Surrogate-model predictions

surrogate HSE06 gives the 1NN complex of the Si monovacancy with a single C atom replacing Ge in zinc-blende SiGe (space group F-43m) (an ordered alloy) a binding energy in the neutral charge state of 0.29 eV.
ML-estimated HSE06 predicts that the nearest-neighbour pair of the Mg-on-Ga substitution and Zr on the Ga sublattice in zinc-blende GaP has a binding energy (Fermi level at the conduction band's bottom) of 0.01 eV.